Surrogate-model predictions

MoGe$_2$ (001) (Pnma) deposited on GdVO$_4$ (110) (I4$_1$/amd)
functional: ML-predicted r²SCAN+rVV10
remark: this method failed a lab check: work of separation
W$_{sep}$: 1.25 J/m²

ZrSi (001) (Cmcm) deposited on GeO$_2$ (10$\bar{1}$0) (P3$_1$21)
functional: ML-predicted r²SCAN+rVV10
remark: this method failed a lab check: work of separation
W$_{sep}$: 2.89 J/m²

K(110) on Nb-ended Nb2AlC(0001) (211 MAX structure)
functional: ML-predicted r²SCAN+rVV10
remark: this method has passed no lab check, and failed one on pairs that react
W$_{sep}$: 1.01 J/m²

CuAlS$_2$ (101) (I$\bar{4}$2d) deposited on Te (10$\bar{1}$0) (P3$_1$21)
functional: ML-predicted r²SCAN+rVV10
W$_{sep}$: 0.44 J/m²

InNbO$_4$ (010) (P2/c) deposited on Cs$_2$O (0001) (R$\bar{3}$m)
functional: ML-predicted r²SCAN+rVV10
W$_{sep}$: 0.44 J/m²

CdS (10$\bar{1}$0) (P6$_3$mc) deposited on BiPO$_4$ (10$\bar{1}$0) (P3$_1$21)
functional: ML-predicted r²SCAN+rVV10
W$_{sep}$: 0.38 J/m²

Pnma SrCaGe(100) on Pnma Ca2Ge(100)
functional: ML-predicted r²SCAN+rVV10
W$_{sep}$: 1.53 J/m²

P63/mmc Nb4AlC3(0001) on R-3m LiRhO2(0001)
functional: ML-predicted r²SCAN+rVV10
remark: this method failed a lab check: work of separation
W$_{sep}$: 1.89 J/m²

Fd-3m ZrW2(110) on F-43m GaSb(110)
functional: ML-predicted r²SCAN+rVV10
remark: this method failed a lab check: work of separation
W$_{sep}$: 2.93 J/m²

Th$_2$N$_2$Te (102) (I4/mmm) deposited on ThCu$_2$P$_2$ (10$\bar{1}$1) (P$\bar{3}$m1)
functional: ML-predicted r²SCAN+rVV10
W$_{sep}$: 0.96 J/m²

Os (10$\bar{1}$1) (P6$_3$/mmc) deposited on CuCl (110) (F$\bar{4}$3m)
functional: ML-predicted r²SCAN+rVV10
remark: this method failed a lab check: work of separation
W$_{sep}$: 2.18 J/m²

ThIr$_5$ (10$\bar{1}$0) (P6/mmm) deposited on Zr$_2$Si (211) (I4/mcm)
functional: ML-predicted r²SCAN+rVV10
W$_{sep}$: 4.88 J/m²

Au (111)/Ca-terminated orthorhombic perovskite-structured CaZrO$_3$ (010)
functional: ML-predicted r²SCAN+rVV10
remark: this method failed a lab check: a work of adhesion's change between two substrates
W$_{sep}$: 0.96 J/m²

YCu$_5$ (11$\bar{2}$1) (P6/mmm) deposited on PaIr$_3$ (100) (Pm$\bar{3}$m)
functional: ML-predicted r²SCAN+rVV10
W$_{sep}$: 4.31 J/m²

Ir (110) (Fm$\bar{3}$m) deposited on Ca$_2$GeO$_4$ (010) (Pnma)
functional: ML-predicted r²SCAN+rVV10
remark: this method failed a lab check: work of separation
W$_{sep}$: 1.37 J/m²

C2/m CuAl(11-2) on Fm-3m LaP(100)
functional: ML-predicted r²SCAN+rVV10
remark: this method failed a lab check: work of separation
W$_{sep}$: 1.47 J/m²

LaS (100) (Fm$\bar{3}$m) deposited on In (101) (I4/mmm)
functional: ML-predicted r²SCAN+rVV10
W$_{sep}$: 1.2 J/m²

PrB$_6$ (111) (Pm$\bar{3}$m) deposited on ZrIr$_3$ (111) (Pm$\bar{3}$m)
functional: ML-predicted r²SCAN+rVV10
W$_{sep}$: 4.44 J/m²

Fm-3m HoTe(100) on Pm-3m RuAl(111)
functional: ML-predicted r²SCAN+rVV10
W$_{sep}$: 2.71 J/m²

Fm-3m SrF2(110) on Fm-3m NaCl(100)
functional: ML-predicted r²SCAN+rVV10
W$_{sep}$: 0.57 J/m²

RbHoSe$_2$ (10$\bar{1}$1) (R$\bar{3}$m) deposited on NaH (100) (Fm$\bar{3}$m)
functional: ML-predicted r²SCAN+rVV10
W$_{sep}$: 0.23 J/m²

Pt (001)/fluorite-structured CeO$_2$ (110)
functional: ML-predicted r²SCAN+rVV10
remark: this method failed a lab check: a work of adhesion's change between two substrates
W$_{sep}$: 1.66 J/m²

V$_3$B$_4$ (001) (Immm) deposited on Ba$_2$ZnAs$_2$ (010) (Ibam)
functional: ML-predicted r²SCAN+rVV10
remark: this method failed a lab check: work of separation
W$_{sep}$: 1.42 J/m²

LiBr (100) (Fm$\bar{3}$m) deposited on KBiS$_2$ (11$\bar{2}$0) (R$\bar{3}$m)
functional: ML-predicted r²SCAN+rVV10
W$_{sep}$: 0.34 J/m²

TaNi$_2$ (001) (I4/mmm) deposited on Cs$_2$TeBr$_6$ (111) (Fm$\bar{3}$m)
functional: ML-predicted r²SCAN+rVV10
remark: this method failed a lab check: work of separation
W$_{sep}$: 1.11 J/m²

Ba$_2$OTe (001) (P4/nmm) deposited on Ba$_2$ZnBi$_2$ (010) (Ibam)
functional: ML-predicted r²SCAN+rVV10
W$_{sep}$: 0.63 J/m²

MoSi$_2$ (001) (I4/mmm) deposited on Zr$_2$Se (100) (Pnnm)
functional: ML-predicted r²SCAN+rVV10
W$_{sep}$: 1.92 J/m²

TaB$_2$ (10$\bar{1}$2) (P6/mmm) deposited on InGaSb$_2$ (001) (P$\bar{4}$m2) [zincblende (100)]
functional: ML-predicted r²SCAN+rVV10
remark: this method failed a lab check: work of separation
W$_{sep}$: 2.32 J/m²

Co (100) (Fm$\bar{3}$m) deposited on BAs (100) (F$\bar{4}$3m)
functional: ML-predicted r²SCAN+rVV10
remark: this method failed a lab check: work of separation
W$_{sep}$: 3.68 J/m²

Pm-3m HfIr3(111) on Pm-3m ThRh3(111)
functional: ML-predicted r²SCAN+rVV10
W$_{sep}$: 4.98 J/m²

CsAuCl$_3$ (112) (I4/mmm) deposited on Rb$_2$TeCl$_6$ (110) (Fm$\bar{3}$m)
functional: ML-predicted r²SCAN+rVV10
W$_{sep}$: 0.18 J/m²

CaHBr (001) (P4/nmm) deposited on InP (100) (F$\bar{4}$3m)
functional: ML-predicted r²SCAN+rVV10
W$_{sep}$: 0.19 J/m²